Estimates, from a fitted model

Columns: ML-estimated lattice part of the thermal conductivity [W/(m K)]; ML-estimated average volume per atom [Å^3]; ML-estimated formation enthalpy [eV/atom]; ML-estimated thermal conductivity [W/m·K]
InVFe₂: 11.5 13.6 -0.05 14.8
CrAgPdS₃: 1.45 17.9 -0.54 0.93
NdCd₃P₃ (space group P6₃/mmc): 2.60 24 -0.62 2.75
Sr₀.₉₄Os₄As₃.₀₂Se₉.₀₆: 2.17 22 -0.45 1.76
Mn₁.₉Fe₁.₁P: 8.3 11.6 -0.43 4.83
KCdP: 2.73 26 -0.48 3.48
Sr₅Ga₂Pt₆ (space group Pnma): 1.81 23 -0.83 16.7
LiNiN: 14.3 11.6 -0.27 18.0
YbMnZnSbP: 2.15 22 -0.74 1.92
Ta₂HgGeSe₄: 1.68 22 -0.68 4.74
Ga₀.₈₅Al₀.₁₅Sb: 17.4 29 -0.23 12.1
Nd₆Tl₂Te₃S₉: 1.69 27 -1.77 1.06
V₂CoSe₄: 3.75 17.8 -0.76 2.82
CsPt₂S₃: 4.56 26 -0.72 3.01
Nd₀.₈₅Ru₃.₆Co₀.₄As₁₂ (space group Im-3): 3.35 18.0 -0.45 2.71
HgGeTe4Ni2: 1.11 24 -0.21 1.22